Within ML-r²SCAN, SnVIr₂ [I4/mmm] is found to have an incompressibility of 235 GPa.